Crystal & Symmetry & Theory & Result \\
\hline
Sr3Ag3Ge7As10 & P-1 & ML-r2SCAN+rVV10 & m_h 0.7 m0 \\
CaIrO4 (calcium iridium oxide) & Pc & ML-r2SCAN & m_h 5 m0 \\
In2Mg8TeP8N20 & Cm & an ML model of a calculation of effective masses (r2SCAN on HSE06's structure, without spin-orbit coupling) & avg. m_h* 2.2 m0 \\
Na8PuO6 (sodium plutonium oxide) & R-3 & ML-r2SCAN & m_h 26 m0 \\
Mg2ZnWO6 (magnesium zinc tungsten oxide) & C2/m & ML-r2SCAN & m_h 1.9 m0 \\
Ba2MgTe3 (barium magnesium telluride) & Pnma & ML-r2SCAN & m_h 0.9 m0 \\
V3SBr6Cl & Cm & ML-r2SCAN+U+rVV10 & m_h 6 m0 \\
Ba2GeS3 & Cmcm & ML-r2SCAN+rVV10 & m_h 0.9 m0 \\
NiTiMoO6 (nickel titanium molybdenum oxide) & P2/c & ML-r2SCAN+U & m_h 4 m0 \\
Ba3CrSe5 (barium chromium selenide) & P6_3/mcm & ML-r2SCAN+rVV10 & m_h 0.8 m0 \\
YPb2SbO6 & C2/c & ML-r2SCAN+rVV10 & m_h 1.8 m0 \\
Y2GeNbN5 & Cmc2_1 & ML-r2SCAN & m_h 1.0 m0 \\
C10H8Br2CdP2 & Pban & ML-r2SCAN+rVV10 & m_h 2.7 m0 \\
SnAg10Tl2BaF20 & P1 & ML-r2SCAN & m_h 9 m0 \\
C4H16CaCl2N8O4 & P2_1/c & ML-r2SCAN+rVV10 & m_h 9 m0 \\
Ca3Sn2MoO9 & P1 & ML-r2SCAN+U & m_h 10 m0 \\
C9H14N4O & P-1 & ML-r2SCAN+rVV10 & m_h 8 m0 \\
Sr3O3TlF & Pmc2_1 & ML-r2SCAN+rVV10 & m_h 1.0 m0 \\
Ba3Zn3Ga4Se12 (barium zinc gallium selenide) & Pmn2_1 & ML-r2SCAN+rVV10 & m_h 1.5 m0 \\
Ce3Li3Na2KTe9 & R3 & ML-r2SCAN+rVV10 & m_h 2.6 m0 \\
SnAs2O7 & P21 & ML-r2SCAN & m_h 9 m0 \\
Mg2W3O8 & P63mc & ML-r2SCAN+U & m_h 7 m0 \\
Ca3MgSnTe5 (calcium magnesium tin telluride) & P6_3mc & ML-r2SCAN+rVV10 & m_h 0.5 m0 \\
NiGa8Sn7F40 & P1 & ML-r2SCAN & m_h 13 m0 \\
NaCuMnTe2 (sodium copper manganese telluride) & P3m1 & ML-r2SCAN+rVV10, averaged at 300 K & avg. m_h* 0.6 m0 \\
MgAu2F8 & P21/c & ML-r2SCAN & m_h 6 m0 \\
CaLaCuS3 (calcium lanthanum copper sulfide) & Pnma & ML-r2SCAN & m_h 1.6 m0 \\
C9H13N3Te & P-1 & ML-r2SCAN+rVV10 & m_h 5 m0 \\
Sr4PbS5 (strontium lead sulfide) & C2/m & ML-r2SCAN & m_h 1.7 m0 \\
Ca2TeSe & P6_3/mmc & ML-r2SCAN+rVV10 & m_h 0.6 m0 \\
La2CoNbF6 (lanthanum cobalt niobium fluoride) & R-3 & ML-r2SCAN & m_h 5 m0 \\
GaSeCl & Pnnm & ML-r2SCAN & m_h 1.4 m0 \\